ML-r2SCAN+U gives a (010)-oriented surface of Cr2LaO6 [P-1] (from the bulk band edges) an E_vac − E_VBM of 5.89 eV.
ML-r2SCAN+rVV10 predicts that a (110)-oriented surface of NbCu3Te4 [P-43m] (from the bulk band edges) has an E_vac − E_VBM of 4.58 eV.
ML-HSE06 gives a (001)-oriented surface of Nb2MgN4 [Cmcm] (from the bulk band edges) an E_vac − E_VBM of 6.38 eV.
ML-HSE06 gives a (103)-oriented surface of Hf2Ce2O5S2 [I4/mmm] (from the bulk band edges) an E_vac − E_VBM of 4.46 eV.
ML-r2SCAN+rVV10 gives a (100)-oriented surface of Cs4Re6C4N4S9 [P-1] (from the bulk band edges) an E_vac − E_VBM of 4.42 eV.
ML-HSE06 predicts that a (1-31)-oriented surface of Sn4SrSe6 [P1] (from the bulk band edges) has an E_vac − E_VBM of 4.96 eV.
ML-HSE06 gives a (010)-oriented surface of RbN2H6Br [P-1] (from the bulk band edges) an E_vac − E_VBM of 6.27 eV.
ML-HSE06 gives a (102)-oriented surface of PtPdNa4Te4 [Pmc21] (from the bulk band edges) an E_vac − E_VBM of 4.59 eV.
ML-r2SCAN+rVV10 gives a (100)-oriented surface of Be4MgTe5 [I-4m2] (from the bulk band edges) an E_vac − E_VBM of 5.38 eV.
ML-HSE06 predicts that a (111)-oriented surface of MgCa3O4 [Cmmm] (from the bulk band edges) has an E_vac − E_VBM of 5.12 eV.
ML-HSE06 gives the (101) surface of BiCl2 [Pnnm] (from the bulk band edges) an E_vac − E_VBM of 6.42 eV.
ML-r2SCAN+rVV10 gives a (0001)-oriented surface of PaLa2H3S6 [P31m] (from the bulk band edges) an E_vac − E_VBM of 6.13 eV.